Machine-learning estimates, not calculations

{"compound": "α-quartz SiO2", "system": "Br on O's site next to N on O's site", "method": "estimated HSE06", "remark": "shallow levels aren't counted", "0/-2 level relative to the VBM [eV]": 6.83}
{"compound": "θ-Al2O3", "space_group": "C2/m", "system": "F at an O site next to a N interstitial", "method": "ML-predicted HSE06", "remark": "shallow levels aren't counted", "location of ε(+3/+2) above the valence band edge [eV]": 0.19}
{"compound": "HfO2", "space_group": "Pca21", "system": "Si substituting for O paired with the Ta_Hf substitutional defect at nearest-neighbour distance", "method": "ML-predicted HSE06", "remark": "shallow levels aren't counted", "thermodynamic charge transition level (+3/+1) from the valence band [eV]": 2.75}
{"compound": "bixbyite In2O3", "space_group": "Ia-3", "system": "Lu on the In sublattice next to interstitial Cu", "method": "ML-predicted HSE06", "remark": "shallow levels aren't counted", "transition level above valence band (+3/+2) [eV]": 0.26}
{"compound": "baddeleyite (ZrO2)", "system": "nearest-neighbor pair of F replacing an O atom and a Ba atom occupying a Zr site", "method": "ML-predicted HSE06", "remark": "shallow levels aren't counted", "position of the +1/-1 level above the VBM [eV]": 1.44}
{"compound": "4H-SiC", "system": "nearest-neighbour pair of substitutional Ge on the Si site and one H atom in an interstitial position", "method": "ML-predicted HSE06", "remark": "shallow levels aren't counted", "ε(+1/-1) referenced to the valence band edge [eV]": 1.85}
{"compound": "HfZrO4", "space_group": "Pc", "system": "P at a Hf site paired with a vacancy on the O site, an ordered alloy", "method": "ML-estimated HSE06", "remark": "shallow levels aren't counted", "location of ε(+3/+1) above the valence band edge [eV]": 3.71}
{"compound": "diamond cubic Si", "space_group": "Fd-3m", "system": "complex of a C atom at an interstitial site and an extra, interstitial Cl atom", "method": "surrogate HSE06", "remark": "shallow levels aren't counted", "ε(0/-1) − E_V [eV]": 0.99}
{"compound": "bixbyite Y2O3", "system": "complex of a Be_Y substitution and Si replacing an Y atom", "method": "ML-HSE06", "remark": "shallow levels aren't counted", "ε(+2/+1) referenced to the valence band edge [eV]": 1.15}
{"compound": "β-Ga2O3", "space_group": "C2/m", "system": "Mo atom occupying a Ga site paired with a missing Ga atom", "method": "ML-estimated HSE06", "remark": "shallow levels aren't counted", "(+2/+1) level measured from the valence band maximum [eV]": 0.95}
{"compound": "bulk hexagonal BN", "system": "complex of N replacing a B atom and substitutional Zr on the B sublattice", "method": "ML-predicted HSE06", "remark": "shallow levels aren't counted", "transition level for +2/+1 relative to the VBM [eV]": 0.72}
{"compound": "alpha-quartz GeO2", "space_group": "P3121", "system": "F_O-Ti_Ge complex", "method": "surrogate HSE06", "remark": "shallow levels aren't counted", "energy of the +1/-1 transition above the valence band top [eV]": 4.29}
{"compound": "wurtzite GaN", "space_group": "P63mc", "system": "complex of the N vacancy and a single C interstitial at nearest-neighbour separation", "method": "estimated HSE06", "remark": "shallow levels aren't counted", "transition level for 0/-1 relative to the VBM [eV]": 2.83}
{"compound": "hexagonal La2O3", "system": "first-neighbour pair formed by an interstitial O atom and the C_La substitutional defect", "method": "ML-estimated HSE06", "remark": "shallow levels aren't counted", "+3/+2 thermodynamic level (from VBM) [eV]": 0.73}
{"compound": "wurtzite AlN", "system": "complex of Li substituting for Al and the Al vacancy", "method": "ML-estimated HSE06", "remark": "shallow levels aren't counted", "-3/-4 ionization level above the VBM [eV]": 3.18}